Machine-learning estimates, not calculations

ML-predicted r2SCAN+rVV10 run on P63/mmc Zn(0001) on Fm-3m NaBr(100) (remark: this method failed a lab check: work of separation) finished: work of separation = 0.36 J m⁻²
ML-predicted r2SCAN+rVV10 run on Ir (001)/Si-terminated V3Si (111) (A15 structure) (remark: this method has passed no lab check, and failed one on pairs that react) finished: work of separation = 5.8 J m⁻²